These calculated values have been blurred a little, so none is exact

| Formula | Symmetry | System | Method | Binding energy (positive if they attract) (between neutral defects) [eV] |
|---|---|---|---|---|
| diamond cubic elemental silicon | Fd-3m, no. 227 | Bi_{Si}-Ge_{Si} | approximate HSE06 | -0.01 |